Machine-learning estimates, not calculations

{"formula": "monoclinic ZrO2", "sg": "P21/c", "case": "one K atom in an interstitial position and Ti at a site normally held by Zr side by side", "xc": "ML-predicted HSE06", "binding energy (attraction positive) for Ti_Zr(0) + K_i(+1) → Ti_Zr–K_i(+1) [eV]": 0.4}
{"formula": "4H-SiC", "case": "B-on-Si substitution immediately neighbouring substitutional Ga on the C site", "xc": "estimated HSE06", "binding energy (positive if they attract) (B_Si(0) + Ga_C(+1) → B_Si–Ga_C(+1)) [eV]": 2.49}
{"formula": "m-HfO2", "case": "In_Hf-K_i pair", "xc": "ML-HSE06", "remark": "shallow levels aren't counted", "ε(+1/0) above the valence band maximum [eV]": 0.36}
{"formula": "wurtzite GaN", "case": "Fe_Ga-Ga_i complex", "xc": "ML-estimated HSE06", "remark": "shallow levels aren't counted", "transition level for +2/0 relative to the VBM [eV]": 2.62}